| crystal | functional | remark | electron barrier height [eV] |
|---|---|---|---|
| R3c LiNbO3(11-20) covered by P-62m TaN(10-10) | ML-r2SCAN+rVV10 with HSE06 band edges | this method failed a lab check | 0.76 |
| Pnna GeAsSe(001) covered by I4/mmm Pa(110) | ML-r2SCAN+rVV10 with HSE06 band edges | this method failed a lab check | 1.27 |